Rough figures, taken from calculations and perturbed at random

approximate DFT (r2SCAN) gives Ni migration by the interstitial mechanism in SiC [F-43m] (3C, charge 0) a migration barrier for 3D percolation of 2.23 eV.

approximate DFT (r2SCAN) predicts that Si migration by the interstitial mechanism in InP [F-43m] (zinc-blende, charge +2) has a migration barrier for 3D percolation of 1.24 eV.

approximate hybrid DFT (HSE06) gives Ca migration by the vacancy mechanism in BN [F-43m] (zinc-blende, on B's site, paired with a vacancy of B, charge -4) a migration barrier for 3D percolation of 4.04 eV.